Q: What does ML-r2SCAN+U+rVV10 and HSE06 give for CaMg₃Mn₂I₁₂ [C2]?
A: The static k value is 6.9.